Rough figures, taken from calculations and perturbed at random

1. HfO2 (Pca21), V(O)–V(Hf): approximate HSE06 triple acceptor level (−3/−2) above Ev 5.27 eV